Surrogate-model predictions

Ima2 Sr2In2O5(100) on Pa-3 PtAs2(100) was studied in ML-r2SCAN+rVV10, where its W$_{sep}$ equals 1.87 J m⁻².